Surrogate-model predictions

At the ML-r2SCAN+rVV10 level, Pnma LaGaO3(110) on Cmc21 Mg2PN3(100) shows an ideal work of separation of 1.7 J/m².

At the ML-r2SCAN+rVV10 level, thulium(0001) (P63/mmc)/Ir2Si(001) (Pnma) shows an ideal work of separation of 4.72 J/m².

According to ML-r2SCAN+rVV10, molybdenum(110) in contact with carbon(110) (diamond structure) (remark: this method failed its lab check) has an ideal work of separation of 5.64 J/m².

According to ML-r2SCAN+rVV10, Pnma ZrGe(110) on Pm-3m TmMg(100) has an ideal work of separation of 2.51 J/m².

According to ML-r2SCAN+rVV10, VTc(110) (Pm-3m)/germanium selenide (001) (Pnma) (remark: this method failed a lab check: work of separation) has an ideal work of separation of 2.32 J/m².

At the ML-r2SCAN+rVV10 level, cobalt aluminide (110) in contact with tungsten disilicide (001) (molybdenum disilicide structure) (remark: this method has passed no lab check, and failed one on pairs that react) shows an ideal work of separation of 3.8 J/m².

At the ML-r2SCAN+rVV10 level, NdCd(110) (Pm-3m)/Rb2Se3(010) (Cmc21) (remark: this method failed a lab check: work of separation) shows an ideal work of separation of 1.31 J/m².

At the ML-r2SCAN+rVV10 level, Pd7Se4(100) (P21212)/YAg(110) (Pm-3m) shows an ideal work of separation of 3.18 J/m².